Estimates, from a fitted model

Typical value at room temperature, ML-estimated χ of K5Zn4Sn5H4O17N [I-4m2]: 2.7 eV